ML-r²SCAN+rVV10 gives cubic HfN(100) on an orthorhombic PdS₂(001) substrate (remark: this method failed a lab check) a work of separation W_sep of 1.9 J/m^2.
ML-r²SCAN+U gives Ba and Fe on each other's sites in BaFe(PO4)(OH) (P-1) (charge: 0) a swap energy ΔE_swap for two nearby atoms of 2.9 eV.
an ML model of the study of a defect (r²SCAN+rVV10, against HSE06's band edges) gives substitutional tin on the tellurium site in tetragonal Al2 Ge1 Te1 (No. 122) (remark: further charges may be stable) a defect formation energy (DFE) with E_F at the center of the band gap, under defect-favoring growth conditions of 1.3 eV.
ML-r²SCAN+D4 gives an orthorhombic O1 S1 Si1(1 0 1) slab (No. 19) a VBM depth below vacuum of 6.5 eV.
ML-PBEsol predicts that a monoclinic Ga1 Mg3 Sn2(1 1 0) slab (No. 15) has a work function φ of 3.9 eV.
ML-r2SCAN gives monoclinic Ag2 Ca4 O7 (No. 14) (T/K = 300) a phonon thermal conductivity of the isotopically pure crystal of 3.2 W/m-K.
ML-HSE06 gives a half-Heusler DyPtSb(1 0 0) slab (from the bulk band edges) (remark: 4f levels left out) a VBM depth below vacuum of 4.0 eV.
ML-r²SCAN+U gives Li2W(PO4)2 (P21/c) a hole effective mass of 9 m_e.